{"compound": "CdS0.625Se0.375–In0.6875Ga0.3125P heterointerface, strained to GaAs (001)", "method": "ML-HSE06 + SOC", "remark": "this method failed a lab check", "electron barrier from the first layer into the second [eV]": 0.55}
{"compound": "Sr2Pt5Ba3", "space_group": "P-4m2", "method": "ML-r2SCAN meta-GGA", "plasma frequency [eV]": 2.30}
{"compound": "hexagonal CdS(11-20)/BaS3(101) interface", "method": "ML-r2SCAN+rVV10", "remark": "this method failed a lab check", "work of separation [J/m²]": 0.52}
{"compound": "MgAl2Zn6Cr3", "space_group": "Cmmm", "method": "ML-r2SCAN, quasi-harmonic to first order", "mean linear thermal expansion at 300 K by r2SCAN [10⁻⁶/K]": 18.1}
{"compound": "Na3SbO", "space_group": "P1", "system": "H_{i}", "method": "an ML model of the study of a defect (r2SCAN, against HSE06's band edges)", "remark": "further charges may be stable", "defect's formation energy in mid-gap, under the growth that favours it [eV]": 1.04}
{"compound": "CuIrF6", "space_group": "R-3", "method": "ML-HSE06 hybrid DFT", "electronic permittivity": 3.98}
{"compound": "Al(111) on a V2O5(001) substrate", "method": "ML-r2SCAN+rVV10", "remark": "this method failed a lab check", "work of separation [J/m²]": 2.01}
{"compound": "a-SiO2/a-HfO2 interface with Sr–Be oxide interlayer (cation ratio 75:25)", "method": "ML-r2SCAN meta-GGA", "remark": "a learned potential made the glass; this method failed a lab check; the HfO2 is largely crystalline", "threshold shift [V]": -0.956}
{"compound": "NdGa2(10-12)/LaCuO2(11-20) interface", "method": "ML-r2SCAN+rVV10 with HSE06 band edges", "remark": "this method failed a lab check; 4f levels left out", "electron barrier [eV]": 0.85}
{"compound": "Sr3MgBr8", "space_group": "C222", "method": "ML-HSE06 hybrid DFT", "estimated band gap [eV]": 5.44}
{"compound": "ErSb/AlN(10-10) interface", "method": "ML-r2SCAN meta-GGA", "interface energy [J/m²]": 1.77}
{"compound": "La5AgS8", "space_group": "I-4", "system": "(130) surface, from the bulk band edges", "method": "ML-HSE06 hybrid DFT", "ionization potential [eV]": 5.28}